Machine-learning estimates, not calculations

alpha-quartz SiO2, Sc on the Si sublattice adjacent to the N_O substitutional defect by estimated HSE06 → stabilization energy of the pair in N_O(+1) + Sc_Si(+1) + h⁺ → N_O–Sc_Si(+3) 3.75 eV
bixbyite Sc2O3, As on O's site next to F on O's site by ML-HSE06 → binding energy (positive if they attract) (As_O(+1) + F_O(+1) → As_O–F_O(+2)) 0.13 eV
wurtzite AlN (space group P63mc), B occupying one Al site in the first coordination shell of a single Na interstitial by ML-predicted HSE06 → binding energy (positive if they attract) (between neutral defects) 0.65 eV
InGaZnO4 (space group P2/m), La on Zn's site next to Re on Ga's site, an ordered alloy by ML-HSE06 (remark: shallow levels aren't counted) → transition level above valence band (+4/+3) 1.47 eV
wurtzite GaN, O_i carrying total charge +2 by ML-estimated r2SCAN → migration enthalpy 1.95 eV
ZrSiO4 (space group I41/amd), Mo on Zr's site next to interstitial vanadium (V, which isn't a vacancy) by surrogate HSE06 → E<sub>b</sub> (positive means attraction) for (Mo<sub>Zr</sub>–vanadium<sub>i</sub>)<sup>2+</sup> formed from Mo<sub>Zr</sub><sup>0</sup> + vanadium<sub>i</sub><sup>2+</sup> 0.83 eV
diamond cubic Si (space group Fd-3m), Ag on Si's site next to Se on Si's site by surrogate HSE06 (remark: shallow levels aren't counted) → thermodynamic charge transition level (+2/+1) from the valence band 0.02 eV
GaP, Sb_int with charge 0, zinc-blende by ML-estimated r2SCAN → migration barrier 0.76 eV
WS2 (space group P63/mmc), Ge interstitial with charge +1, bulk 2H by ML-predicted HSE06 → migration barrier 0.96 eV
HfZrO4, Mn_int [0], ordered ferroelectric by ML-estimated HSE06 → energy barrier for diffusion (excluding formation) 1.83 eV
In0.5Ga0.5As, with In and Ga in alternate (001) planes (the real alloy is mostly random), F interstitial immediately neighbouring substitutional Hf on the Ga site by ML-estimated HSE06 → binding energy of the pair in charge state 0 0.66 eV
fluorite CaF2, nearest-neighbor pair of an extra, interstitial Ca atom and a C atom at an interstitial site by estimated HSE06 → binding energy of the +4 complex -1.14 eV
zinc-blende InP (space group F-43m), Ga in place of one P atom next to La replacing an In atom by ML-estimated HSE06 → charge-conserving binding energy for Ga_P(+2) + La_In(0) → Ga_P–La_In(+2) 0.33 eV
hexagonal La2O3, substitutional N on the O sublattice paired with N replacing an O atom by estimated HSE06 (remark: shallow levels aren't counted) → transition level below conduction band (+4/+3) 3.34 eV
hafnon (HfSiO4), Se-on-O substitution and P on the Si sublattice side by side by ML-HSE06 (remark: shallow levels aren't counted) → +1/-1 level, VBM-referenced 5.38 eV
β-Ga2O3, complex of sodium in place of one gallium atom and phosphorus on the gallium site by surrogate HSE06 → complex binding energy for total charge +2 0.88 eV
zinc-blende ZnSe, Co atom at an interstitial site in charge state -1 by surrogate r2SCAN → migration enthalpy 0.64 eV
ceria (CeO2), first-neighbour pair formed by one Mo atom in place of a host Ce atom and As on the O sublattice by ML-predicted HSE06 → reaction energy gain for As_O(+6) + Mo_Ce(+2) → As_O–Mo_Ce(+8) -0.89 eV
GeO2 (space group P3121), vanadium migration by the interstitial mechanism, α-quartz, charge +1 by ML-estimated r²SCAN → migration barrier 0.82 eV
beta-Si3N4, C replacing a N atom next to substitutional Fe on the Si sublattice by ML-estimated HSE06 → binding energy (attraction positive) for C_N(+1) + Fe_Si(0) → C_N–Fe_Si(+1) 0.85 eV
molybdenite (MoS2) (space group P63/mmc), O substituting for S next to Si substituting for Mo by estimated HSE06 → binding energy (positive if they attract) (O_S(0) + Si_Mo(0) → O_S–Si_Mo(0)) 0.23 eV
theta-Al2O3 (space group C2/m), Na-on-Al substitution paired with Mg at a site normally held by Al at nearest-neighbour distance by estimated HSE06 → binding energy (positive if they attract) (between neutral defects) 0.84 eV
o-HfO2 (space group Pca21), Se at a site normally held by O as a nearest neighbour of Si at a site normally held by Hf by ML-predicted HSE06 (remark: shallow levels aren't counted) → depth of the +2/0 level below the CBM 4.1 eV
rutile SnO2, Cl_O substitutional defect adjacent to Ca occupying one Sn site by estimated HSE06 → binding energy (attraction positive) for Ca_Sn(-2) + Cl_O(+1) → Ca_Sn–Cl_O(-1) 1.44 eV